tetragonal RaLaMn2O6 (P4/mmm, #123), Ra/La site exchange, charge: 0 | ML-r²SCAN+U | energy to exchange two nearby atoms 0.48 eV
monoclinic Mg3WO6 (P21/c, #14), Mg/W site exchange, charge: 0 | ML-r²SCAN | energy to exchange two nearby atoms 3.21 eV
MgFe2 (Fd-3m), Fe and Mg on each other's sites, charge: 0 | ML-r²SCAN | energy to exchange two nearby atoms 1.22 eV
monoclinic InTaSe4 (P2/c, #13), In/Ta site exchange, charge: 0 | ML-r²SCAN | energy to exchange two nearby atoms 1.10 eV
GeVSe2 (P63/mmc), Ge and V on each other's sites, charge: 0 | ML-r²SCAN | energy to exchange two nearby atoms 2.62 eV
trigonal Mg5Ta4O15 (P-3m1, #164), Mg/Ta site exchange, charge: 0 | ML-r²SCAN | energy to exchange two nearby atoms 1.38 eV
orthorhombic Ba3V2O (Pbam, #55), Ba/V site exchange, charge: 0 | ML-r²SCAN+rVV10 | energy to exchange two nearby atoms 2.66 eV
tetragonal Mg4BaO5 (I4, #79), Mg/Ba site exchange, charge: 0 | ML-r²SCAN | energy to exchange two nearby atoms 1.73 eV
triclinic Ti4Ta3N8 (P-1, #2), Ta/N site exchange, charge: 0 | ML-r²SCAN | energy to exchange two nearby atoms 8.44 eV
tetragonal Mg3Sc8Ga4As6 (P4/nbm, #125), As/Sc site exchange, charge: 0 | ML-r²SCAN | energy to exchange two nearby atoms 4.08 eV
Mg2Sn (P-62c), Sn and Mg on each other's sites, charge: 0 | ML-r²SCAN | energy to exchange two nearby atoms 1.84 eV
orthorhombic CaVO3 (Pnma, #62), Ca/V site exchange, charge: 0 | ML-r²SCAN+U | energy to exchange two nearby atoms 2.98 eV
phoenicochroite (dilead chromate oxide), Pb/Cr site exchange, charge: 0 | ML-r²SCAN+rVV10 | energy to exchange two nearby atoms 3.31 eV
orthorhombic MnInMoO4 (Imma, #74), Mn/In site exchange, charge: 0 | ML-r²SCAN+U | energy to exchange two nearby atoms 0.43 eV
orthorhombic YAuRu2O6 (Aea2, #41), Ru/Y site exchange, charge: 0 | ML-r²SCAN | energy to exchange two nearby atoms 2.59 eV
TaV2Co5 (I4/mmm), Co and Ta on each other's sites, charge: 0 | ML-r²SCAN | energy to exchange two nearby atoms 0.63 eV
LiY2SbO6 (P21/c), Sb and Y on each other's sites, charge: 0 | ML-r²SCAN | energy to exchange two nearby atoms 2.41 eV
tetragonal NbCuGe (I4/mmm, #139), Cu/Ge site exchange, charge: 0 | ML-r²SCAN | energy to exchange two nearby atoms 1.59 eV
rhombohedral CdIn4P4S (R3m, #160), Cd/In site exchange, charge: 0 | ML-r²SCAN+rVV10 | energy to exchange two nearby atoms 0.21 eV
AlO(NO3) (P21), Al and N on each other's sites, charge: 0 | ML-r²SCAN | energy to exchange two nearby atoms 3.89 eV
rhombohedral Ni2CoTeO6 (R3, #146), Co/Te site exchange, charge: 0 | ML-r²SCAN+U | energy to exchange two nearby atoms 3.19 eV
monoclinic Mg3GaC (C2/m, #12), Ga/Mg site exchange, charge: 0 | ML-r²SCAN | energy to exchange two nearby atoms 1.04 eV
monoclinic MnSiO3 (manganese(II) metasilicate) (C2/c, #15), Mn/Si site exchange, charge: 0 | ML-r²SCAN+U | energy to exchange two nearby atoms 2.28 eV
trigonal Sr4Ru2O9 (P321, #150), Sr/O site exchange, charge: 0 | ML-r²SCAN | energy to exchange two nearby atoms 6.39 eV
Au5In (Cmmm), In and Au on each other's sites, charge: 0 | ML-r²SCAN | energy to exchange two nearby atoms 0.18 eV
triclinic Fe3AlO6 (P-1, #2), Al/Fe site exchange, charge: 0 | ML-r²SCAN | energy to exchange two nearby atoms 0.06 eV
monoclinic ScSb3Se6 (P21/m, #11), Sc/Sb site exchange, charge: 0 | ML-r²SCAN+rVV10 | energy to exchange two nearby atoms 0.11 eV
Sr2CeZnS5 (Cmc21), Sr and Ce on each other's sites, charge: 0 | ML-r²SCAN | energy to exchange two nearby atoms 1.07 eV
LaYAlCu8Si (F-43m), Cu and Si on each other's sites, charge: 0 | ML-r²SCAN | energy to exchange two nearby atoms 0.47 eV
SiO(SeO3) (P21), Se and Si on each other's sites, charge: 0 | ML-r²SCAN | energy to exchange two nearby atoms 2.81 eV
cubic HfFe7Pd3Pt7 (Im-3m, #229), Fe/Pt site exchange, charge: 0 | ML-r²SCAN | energy to exchange two nearby atoms 0.31 eV
hexagonal In4Al (P6322, #182), Al/In site exchange, charge: 0 | ML-r²SCAN | energy to exchange two nearby atoms 0.08 eV